LaBO4 (#1) | ML-r2SCAN | mass-specific isochoric heat capacity at 298 K: 0.478 J/g·K
Cs3Y3Zn3SiSe10S (#2) | ML-r2SCAN+rVV10 | mass-specific isochoric heat capacity at 298 K: 0.288 J/g·K
Fe2Ru3Si (#55) | ML-r2SCAN | mass-specific isochoric heat capacity at 298 K: 0.306 J/g·K
Ba3Si2P4 (#15) | ML-r2SCAN+rVV10 | mass-specific isochoric heat capacity at 298 K: 0.342 J/g·K
Sb2O5 (#63) | ML-r2SCAN | mass-specific isochoric heat capacity at 298 K: 0.394 J/g·K
BaCa5Te5Se2 (#25) | ML-r2SCAN+rVV10 | mass-specific isochoric heat capacity at 298 K: 0.276 J/g·K
RbMnSb (P4/nmm) | ML-r2SCAN+rVV10 | mass-specific isochoric heat capacity at 298 K: 0.273 J/g·K
Sr3Fe7O9F8 (#140) | ML-r2SCAN+U | mass-specific isochoric heat capacity at 298 K: 0.581 J/g·K
NaHoSe2 (#166) | ML-r2SCAN+rVV10 | mass-specific isochoric heat capacity at 298 K: 0.276 J/g·K
MnAm2N3 (#71) | ML-r2SCAN | mass-specific isochoric heat capacity at 298 K: 0.229 J/g·K
RbNdW2O8 (#15) | ML-r2SCAN | mass-specific isochoric heat capacity at 298 K: 0.312 J/g·K
Cs2PbF6 (Fm-3m) | ML-r2SCAN | mass-specific isochoric heat capacity at 298 K: 0.345 J/g·K
Ga6Ge3Bi4Se3S6 (I-42d) | ML-r2SCAN | mass-specific isochoric heat capacity at 298 K: 0.273 J/g·K
HfW2S8 (#198) | ML-r2SCAN | mass-specific isochoric heat capacity at 298 K: 0.302 J/g·K
Li6Ca2SnS6 (#148) | ML-r2SCAN | mass-specific isochoric heat capacity at 298 K: 0.770 J/g·K
Hg4ZnSe5 (#82) | ML-r2SCAN+rVV10 | mass-specific isochoric heat capacity at 298 K: 0.191 J/g·K
CoBiP (P21/c) | ML-r2SCAN | mass-specific isochoric heat capacity at 298 K: 0.225 J/g·K
Ca5Co3 (I4/mcm) | ML-r2SCAN | mass-specific isochoric heat capacity at 298 K: 0.514 J/g·K
KGaAl2SnP4 (#186) | ML-r2SCAN+rVV10 | mass-specific isochoric heat capacity at 298 K: 0.489 J/g·K
RbAcSnS4 (#11) | ML-r2SCAN+rVV10 | mass-specific isochoric heat capacity at 298 K: 0.294 J/g·K
BiCl3 (#12) | ML-r2SCAN+rVV10 | mass-specific isochoric heat capacity at 298 K: 0.302 J/g·K
Ba4Sc4O11 (#1) | ML-r2SCAN | mass-specific isochoric heat capacity at 298 K: 0.436 J/g·K
ZnPdC (#140) | ML-r2SCAN | mass-specific isochoric heat capacity at 298 K: 0.338 J/g·K
BeCo2 (P21/c) | ML-r2SCAN | mass-specific isochoric heat capacity at 298 K: 0.492 J/g·K